A fitted model's guesses for real and hypothetical materials:

According to ML-DFT (r2SCAN), the a-Al2O3/crystalline Ta3Ni interface (remark: a learned potential made the glass) has a rigid work of separation of 3.27 J m⁻².
According to ML-DFT (r2SCAN), the a-SiO2/crystalline W3Zr interface (remark: a learned potential made the glass) has a rigid work of separation of 2.67 J m⁻².
According to ML-DFT (r2SCAN), the a-HfO2/largely disordered Al3Ir interface (remark: a learned potential made the glass) has a rigid work of separation of 2.64 J m⁻².
At the ML-DFT (r2SCAN) level, the a-ZrO2/Tc3Ti interface (remark: a learned potential made the glass) shows a rigid work of separation of 3.21 J m⁻².
According to ML-DFT (r2SCAN), the a-Al2O3/crystalline W3ZrC4 interface (remark: a learned potential made the glass) has a rigid work of separation of 1.31 J m⁻².
At the ML-DFT (r2SCAN) level, the a-HfO2/Fe3Cd interface, with 4.5 interfacial O atoms per nm² (remark: a learned potential made the glass) shows a rigid work of separation of 2.30 J m⁻².
According to ML-DFT (r2SCAN), the a-ZrO2/Ta3Ir interface (remark: a learned potential made the glass) has a rigid work of separation of 3.69 J m⁻².
At the ML-DFT (r2SCAN) level, the a-ZrO2/crystalline Zr3ScC4 interface (remark: a learned potential made the glass) shows a rigid work of separation of 4.04 J m⁻².
According to ML-DFT (r2SCAN), the a-ZrO2/Ti3Tc interface (remark: a learned potential made the glass) has a rigid work of separation of 4.18 J m⁻².
According to ML-DFT (r2SCAN), crystalline Mo3ScN4 on amorphous ZrO2 (remark: a learned potential made the glass) has a rigid work of separation of 2.30 J m⁻².
At the ML-DFT (r2SCAN) level, VOs on amorphous Al2O3 (remark: a learned potential made the glass) shows a rigid work of separation of 2.58 J m⁻².
According to ML-DFT (r2SCAN), the a-ZrO2/Ru3Sr interface (remark: a learned potential made the glass) has a rigid work of separation of 2.42 J m⁻².
At the ML-DFT (r2SCAN) level, the a-Al2O3/crystalline Mo3Pd interface (remark: a learned potential made the glass) shows a rigid work of separation of 2.12 J m⁻².
At the ML-DFT (r2SCAN) level, the a-ZrO2/BaFe interface (remark: a learned potential made the glass) shows a rigid work of separation of 2.54 J m⁻².
At the ML-DFT (r2SCAN) level, the a-SiO2/In3Hf interface (remark: a learned potential made the glass) shows a rigid work of separation of 0.14 J m⁻².
At the ML-DFT (r2SCAN) level, the a-HfO2/Ni3Co interface (remark: a learned potential made the glass) shows a rigid work of separation of 2.01 J m⁻².
According to ML-DFT (r2SCAN), the a-HfSiO4/largely disordered Cd3Ti interface, with 7 interfacial O atoms per nm² (remark: a learned potential made the glass) has a rigid work of separation of 2.35 J m⁻².
At the ML-DFT (r2SCAN) level, the a-SiO2/CrZr interface (remark: a learned potential made the glass) shows a rigid work of separation of 2.64 J m⁻².
At the ML-DFT (r2SCAN) level, crystalline W3HfN4 on amorphous Al2O3 with 4.5 O/nm² between them (remark: a learned potential made the glass) shows a rigid work of separation of 3.80 J m⁻².
According to ML-DFT (r2SCAN), the a-HfSiO4/Sc3Os interface (remark: a learned potential made the glass) has a rigid work of separation of 2.89 J m⁻².
According to ML-DFT (r2SCAN), the a-ZrO2/FeCu interface (remark: a learned potential made the glass) has a rigid work of separation of 1.35 J m⁻².
At the ML-DFT (r2SCAN) level, Au3V on amorphous Al2O3 (remark: a learned potential made the glass) shows a rigid work of separation of 0.85 J m⁻².
According to ML-DFT (r2SCAN), the a-Al2O3/crystalline NiHfN2 interface, with 7 interfacial O atoms per nm² (remark: a learned potential made the glass) has a rigid work of separation of 2.91 J m⁻².
According to ML-DFT (r2SCAN), the a-HfSiO4/largely disordered ScW interface (remark: a learned potential made the glass) has a rigid work of separation of 3.62 J m⁻².
According to ML-DFT (r2SCAN), the a-ZrO2/CrSc interface (remark: a learned potential made the glass) has a rigid work of separation of 4.48 J m⁻².
According to ML-DFT (r2SCAN), IrTa on amorphous HfO2 with 4.5 O/nm² between them (remark: a learned potential made the glass) has a rigid work of separation of 3.74 J m⁻².
According to ML-DFT (r2SCAN), largely disordered Ta3La on amorphous HfO2 with 4.5 O/nm² between them (remark: a learned potential made the glass) has a rigid work of separation of 3.28 J m⁻².
According to ML-DFT (r2SCAN), the a-Al2O3/HfW interface (remark: a learned potential made the glass) has a rigid work of separation of 3.61 J m⁻².
At the ML-DFT (r2SCAN) level, the a-Al2O3/Hf3Sc interface (remark: a learned potential made the glass) shows a rigid work of separation of 4.06 J m⁻².
At the ML-DFT (r2SCAN) level, the a-Al2O3/Au3Ga interface (remark: a learned potential made the glass) shows a rigid work of separation of 0.84 J m⁻².
According to ML-DFT (r2SCAN), the a-Al2O3/Al3Ga interface, with 4.5 interfacial O atoms per nm² (remark: a learned potential made the glass) has a rigid work of separation of 2.64 J m⁻².
According to ML-DFT (r2SCAN), the a-Al2O3/Ga3Pt interface (remark: a learned potential made the glass) has a rigid work of separation of 0.78 J m⁻².